Machine-learning estimates, not calculations

We ran ML-estimated r2SCAN+rVV10 on orthorhombic V₂B₃(010) on fcc platinum(100) and found that its ideal work of separation is 5.27 J m-2.
We ran ML-estimated r2SCAN+rVV10 on rhombohedral sodium bifluoride (011̄2) on cubic gallium arsenide (110) and found that its ideal work of separation is 0.37 J m-2.
When cubic lead sulfide (110) on orthorhombic lanthanum scandate (100) is calculated with ML-estimated r2SCAN+rVV10, the ideal work of separation is 0.94 J m-2.
When trigonal discandium carbide (101̄0) on trigonal germanium dioxide (101̄0) is calculated with ML-estimated r2SCAN+rVV10 (remark: this method failed a lab check: work of separation), the ideal work of separation is 3.64 J m-2.